Rough figures, taken from calculations and perturbed at random.

[approximate r²SCAN] The energy barrier for three-dimensional migration for Se migration by the vacancy mechanism in ZnTe (F-43m, zinc-blende, on Te's site, paired with a vacancy of Te, charge 0) is about 1.5 eV.
The energy barrier for three-dimensional migration that approximate r²SCAN assigns to vacancy-mediated Ga diffusion on the Mo sublattice in bcc molybdenum is about 1.8 eV.
At the approximate r²SCAN level, the [0 0 1] migration barrier for P hopping between interstitial positions in zircon-type ZrSiO4 (charge state -1) is 1.17 eV.
Checked the approximate r²SCAN energy barrier for three-dimensional migration for Cl hopping between interstitial positions in rhombohedral lanthanum aluminate (charge state -1) (remark: The lowest form's or the saddle's largest moves, in the smaller cell and then in HSE06, add up to over 0.8 Å, so HSE06's value is less sure) and got about 0.9 eV.
Question: For Ca migration by the interstitial mechanism in SiO2 (P3221, α-quartz, charge +2), what is the [0 0 1] migration barrier in approximate HSE06? Answer: 0.48 eV.
When Cl hopping between interstitial positions in ordered zinc-blende InGaAs2 (charge state -1) (remark: The lowest form's or the saddle's largest moves, in the smaller cell and then in HSE06, add up to over 0.8 Å, so HSE06's value is less sure) is treated with approximate r²SCAN, the Em in the (0 0 1) plane is 0.30 eV.
The approximate HSE06 number for the Em in the (0 0 1) plane of Ru migration by the interstitial mechanism in AlN (P63mc, wurtzite, charge +2) is about 3.37 eV.
With the approximate HSE06 functional, the energy barrier for three-dimensional migration for vacancy-mediated Si diffusion on the Zn sublattice in zinc-blende ZnSe (charge state 0) works out to about 2.08 eV.
Evaluating the energy barrier for three-dimensional migration for Al hopping between interstitial positions in cuprite cuprous oxide (charge state +1) (remark: The r2SCAN search in the smaller supercell gave a path whose top lies 0.6 eV above this path's highest saddle in that same cell; r2SCAN's barrier changed by +0.35 eV from the smaller supercell to the larger, so it may not be converged in the cell's size; In r2SCAN a form with the displaced host atom further from the guest, or the host further rearranged, lies up to 0.2 eV below the lowest compact form) with approximate HSE06 gives about 0.97 eV.
The short answer is that the approximate HSE06 Em in the (1 0 0) plane for F hopping between interstitial positions in monoclinic zirconia (charge state -1) (remark: The lowest form's or the saddle's largest moves, in the smaller cell and then in HSE06, add up to over 0.8 Å, so HSE06's value is less sure) is about 1.4 eV.
If approximate HSE06 is used for C hopping between interstitial positions in zinc-blende ZnTe (charge state -2), the resulting energy barrier for three-dimensional migration is about 0.72 eV.
In the case of Mn migration by the interstitial mechanism in GaP (F-43m, zinc-blende, charge +2, unpaired electrons: 5), the energy barrier for three-dimensional migration from approximate HSE06 is about 0.99 eV.
Our approximate r²SCAN estimate of the [0 0 1] migration barrier for Ta hopping between interstitial positions in zircon-type ZrSiO4 (charge state +2, unpaired electrons: 1) is 0.4 eV.
For vacancy-mediated Mo diffusion on the Al sublattice in fcc aluminum, approximate r²SCAN gives the energy barrier for three-dimensional migration as about 2.8 eV.
If approximate r²SCAN is used for He hopping between interstitial positions in ordered zinc-blende SiGe (charge state 0), the resulting energy barrier for three-dimensional migration is 0.25 eV.
In the case of Ag migration by the vacancy mechanism in Cu (Fm-3m, fcc, on Cu's site, paired with a vacancy of Cu), the energy barrier for three-dimensional migration from approximate r²SCAN is 0.47 eV.
As for W migration by the interstitial mechanism in BN (F-43m, zinc-blende, charge +2), the energy barrier for three-dimensional migration with approximate HSE06 comes out at 1.79 eV.
The predicted energy barrier for three-dimensional migration for Li hopping between interstitial positions in zinc-blende aluminum arsenide (charge state +1), using approximate r²SCAN, is 1.07 eV.
